compound; symmetry; system; functional; remark; result
NbAs(101)/cubic ZnS(110); -; -; ML-r²SCAN+rVV10; this method failed a lab check; W_sep 1.26 J m-2
amorphous P23Zn11Se66; -; -; ML-r²SCAN+rVV10; a learned potential made the glass; gravimetric density 3.99 g/cc
CdInAlS4; I-4; In migration by the vacancy mechanism, charge: 1, path: the easiest; ML-r²SCAN on a learned potential's paths; -; activation energy for migration 1.33 eV
PbTe₃O₆; C2/m; -; ML-r²SCAN; -; bulk elastic modulus 35.3 GPa